Surrogate-model predictions

* I4/mmm Pt2Si(112) on Pmn21 WTe2(001): ML-r2SCAN+rVV10 work of separation 0.8 J m-2
* CaSnO₃(100) [Pnma] covered by ZrW₂(110) [Fd3̄m]: ML-r2SCAN+rVV10 (remark: this method failed a lab check: work of separation) work of separation 3.7 J m-2
* ThRh₃(100) [Pm3̄m] covered by W₂B(001) [I4/mcm]: ML-r2SCAN+rVV10 work of separation 6.6 J m-2
* KNdS₂(0001) [R3̄m] covered by BaMg₂P₂(0001) [P3̄m1]: ML-r2SCAN+rVV10 work of separation 0.4 J m-2
* ZnF₂(100) [P4₂/mnm] covered by LaRhO₃(100) [Pnma]: ML-r2SCAN+rVV10 work of separation 1.8 J m-2
* InS(010) [Pnnm] covered by C(111) [Fd3̄m]: ML-r2SCAN+rVV10 work of separation 3.1 J m-2
* PaAs₂(001) [P4/nmm] covered by Cu(111) [Fm3̄m]: ML-r2SCAN+rVV10 work of separation 2 J m-2
* interface between Rh(001) and MoB₂(101̄4): ML-r2SCAN+rVV10 (remark: this method has passed no lab check, and failed one on pairs that react) work of separation 4.5 J m-2
* I-42d AgGaSe2(101) on P63/mmc YCuO2(11-22): ML-r2SCAN+rVV10 work of separation 1.4 J m-2
* Pm-3m MgPd(110) on P42/mnm MgSb2O6(001): ML-r2SCAN+rVV10 (remark: this method failed a lab check: work of separation) work of separation 3.3 J m-2
* P63/mmc WB2(0001) on Pm-3m PdCu3(100): ML-r2SCAN+rVV10 work of separation 4.6 J m-2
* Fe₃Al(100) [Fm3̄m] covered by NbN(101̄0) [P6̄m2]: ML-r2SCAN+rVV10 work of separation 4.5 J m-2
* LiNbO₃(112̄0) [R3c] covered by HfSiO₄(110) [I4₁/amd]: ML-r2SCAN+rVV10 work of separation 1.7 J m-2
* Pm-3m NdCd(110) on I-43d Cu15Si4(110): ML-r2SCAN+rVV10 work of separation 2.6 J m-2
* PdGa(100) [P2₁3] covered by RuAl(100) [Pm3̄m]: ML-r2SCAN+rVV10 work of separation 4 J m-2
* LaAlO₃(101̄4) [R3̄c] covered by Ca(110) [Fm3̄m]: ML-r2SCAN+rVV10 (remark: this method failed a lab check: work of separation) work of separation 1.4 J m-2